A fitted model's guesses for real and hypothetical materials (not first-principles results):

We ran ML-r2SCAN+rVV10 with HSE06 band edges on TiN(001) on LaAlO3(11−20) (rhombohedral perovskite structure) and found that its electron barrier is 0.8 eV.
When Co3 Ga2 (P4/mmm) is calculated with ML-DFT-r2SCAN, the bulk modulus is 174 GPa.
When Ac1 O4 V1 (I41/amd) is calculated with ML-DFT-r2SCAN (remark: without LO-TO splitting), the highest zone-center phonon is 878 cm-1.
We ran ML-DFT-r2SCAN on Cu1 Mg2 Sc2 (I4/mmm) and found that its formation energy is -0.1 eV/atom.